Estimates, from a fitted model

Each compound, then its ML-estimated direct gap [electronvolts]
Zn2.94Mg0.06N2 | 1.47
SrTmCuS3 | 2.72
Bi0.6Rh0.4SCl | 1.49
Mg0.06Ge0.94 | 0.73
ScGeSe3 | 1.88
MoSO4 | 2.96
NbSrSe2 | 1.03
Na3TlS2 | 2.81
Sn0.99Sb0.01S2 | 2.75
EuHoAgS3 | 1.84
Al0.44Ga1.56O3 | 5.48
Cs3LaSbBr9 | 3.17
I4AgSb (Fd-3m) | 1.75
LaSI | 3.38
TaAg3Se4 | 2.59
GaP0.98Bi0.02 | 2.26
Cs2RhC2 (P-3m1) | 2.07
SnCuO2 | 2.12
NdGaS3 | 2.84
Cd3Te2I2 | 2.41
K2Bi3IrS3Br9 | 2.01
BaTb2MgO5 | 4.97
SrGdMn9O17 | 1.19
Cs2AgBiBr0.74I5.26 | 2.01
In0.0008Si0.026Sn0.0072Ge0.966 | 0.88
ordered Mo0.5W0.5O2 (Cmmm) | 1.27
PbSb6Te10 | 0.16
TlIn2BiTe2 | 0.48
SrInTlSe3 | 2.18
(OH3NH3)3Sb2Br9 | 3.63
AgB2H2S2IO2 | 3.76
zirconium nitride fluoride (ZrNF) | 3.60